Estimates, from a fitted model

Columns: ML-estimated bulk modulus [GPa]; ML-estimated highest phonon frequency ω_max [cm⁻¹]; ML-estimated Debye temperature [kelvin]; ML-estimated thermal conductivity [W/(m K)]; ML-estimated α_L [10⁻⁶/K]
Al4Ir2Br9 = 16 449 140 1.57 25.4
Cs0.8Zr0.23Se2 = 18 290 144 0.497 28.9
Ag20Cs3Sb13 = 44 174 151 7.7 25.7
Sr2CdBa2(LaO4)2 = 90 549 329 1.15 13.4
Cs3InF6 = 28 455 184 0.90 26.1
Ba2V7S14 = 56 444 319 1.19 14.9
ReRuNi0.8Co0.2Fe = 260 271 415 23.2 9.1
MgSr3O4 = 100 446 460 3.80 12.9
Se0.86O0.14 = 14 546 153 1.03 28.8
Sm2ErS2 = 69 243 253 11.8 12.8
AlGa3P4 = 90 432 454 30.0 4.9
lithium pertechnetate = 28 940 304 2.77 39.7
OsCaO3 = 190 675 438 4.91 8.9
SrTa2 = 79 191 186 12.5 9.7
AlSi3AgO8 = 77 1213 471 2.07 5.1
F12Fe3Ni4 = 110 516 424 3.70 11.4
Cs2ZrCu3Br2.4Cl9.6 = 13 363 149 0.63 25.2
MgN2O6 = 28 1591 355 3.21 25.7
Pm2As3H3O9 = 61 1648 333 1.78 17.1
Cs4In2O5 = 41 552 195 1.07 18.9
RbGdSi2Cl2O13 = 44 1269 342 2.13 20.5
NaMg3H7 = 40 1513 629 5.4 18.3
BaCuO2 = 90 542 326 2.77 14.0
Al2.01SiO5.01F0.99H0.43 = 160 1523 812 6.7 7.2
Dy0.992Nd0.008As0.98I0.02O4 (I41/a) = 160 826 465 5.9 6.8
Al2ZrGeI6O22 = 41 911 301 1.50 18.1
BaCuAsF = 63 248 265 1.81 18.3
Ca5P3O12.09F0.91H0.025 = 100 1182 551 2.01 13.2
BaZn(SiO3)2 (C2/c, #15) = 75 1087 419 2.23 10.7
Cr0.36Bi1.64Se3 = 43 208 171 0.70 14.2
NbN0.931O0.049 = 290 594 439 44.1 6.3
ErSbTe (P4/nmm) = 68 170 228 11.5 13.7